* Bi2Co2Nd (space group P4/nmm): ML-DFT (r2SCAN) interband ε2 (0.75 eV) 32.2